Surrogate-model predictions

Calculations on lanthanum lutetium oxide (100) [Pnma]/BaZrN$_{2}$(001) [P4/nmm] with surrogate r2SCAN+rVV10 yield a work of separation of 0.78 J/m².
With surrogate r2SCAN+rVV10, we obtain for Pd$_{3}$B(110) [Pnma]/lithium antimonide (100) [Fm$\bar{3}$m] (remark: this method failed a lab check: work of separation) a work of separation of 2.15 J/m².
Calculations on NbPd$_{3}$(101) [I4/mmm]/iridium oxide (101) [P4$_{2}$/mnm] with surrogate r2SCAN+rVV10 yield a work of separation of 5.43 J/m².
With surrogate r2SCAN+rVV10, we obtain for Pm-3m YbIn(110) on P-4m2 CdZnTe2(100) [zincblende (110)] (remark: this method failed a lab check: work of separation) a work of separation of 1.25 J/m².
Calculations on MgAu(111) [Pm$\bar{3}$m]/potassium magnesium hydride (110) [Pm$\bar{3}$m] with surrogate r2SCAN+rVV10 (remark: this method failed a lab check: work of separation) yield a work of separation of 1.06 J/m².
With surrogate r2SCAN+rVV10, we obtain for diplatinum silicide (112) [I4/mmm]/silver phosphate (100) [P$\bar{4}$3n] (remark: this method failed a lab check: work of separation) a work of separation of 1.69 J/m².
Calculations on molybdenum diboride (10$\bar{1}$4) [R$\bar{3}$m]/copper disulfide (110) [Pa$\bar{3}$] with surrogate r2SCAN+rVV10 yield a work of separation of 2.61 J/m².
Calculations on R-3c CaCO3(10-14) on I41/a CaZnF4(001) with surrogate r2SCAN+rVV10 yield a work of separation of 0.87 J/m².
Calculations on Pm-3n Nb3Pt(100) on Pm-3m TbMg(110) with surrogate r2SCAN+rVV10 yield a work of separation of 2.97 J/m².
Calculations on BaAg$_{2}$(112) [Imma]/ruthenium diantimonide (010) [Pnnm] with surrogate r2SCAN+rVV10 (remark: this method failed a lab check: work of separation) yield a work of separation of 1.38 J/m².
With surrogate r2SCAN+rVV10, we obtain for R-3c NaNO3(10-11) on F-43m BeSe(110) a work of separation of 0.19 J/m².
Calculations on the tantalum disilicide (0001)–ruthenium(0001) interface with surrogate r2SCAN+rVV10 (remark: this method has passed no lab check, and failed one on pairs that react) yield a work of separation of 4.97 J/m².
With surrogate r2SCAN+rVV10, we obtain for MnGa(001) [P4/mmm]/dihafnium silicide (211) [I4/mcm] a work of separation of 3.75 J/m².
With surrogate r2SCAN+rVV10, we obtain for Im-3m Ta(110) on R-3m LiCoO2(10-14) (remark: this method failed a lab check: work of separation) a work of separation of 4.06 J/m².
Calculations on gallium antimonide (111)B [F$\bar{4}$3m]/Ca$_{2}$AsI(0001) [R$\bar{3}$m] with surrogate r2SCAN+rVV10 yield a work of separation of 0.27 J/m².
With surrogate r2SCAN+rVV10, we obtain for the Si-ended lanthanum oxyorthosilicate (010)–rhenium(0001) interface (remark: this method failed a lab check: a work of adhesion's change between two substrates) a work of separation of 1.08 J/m².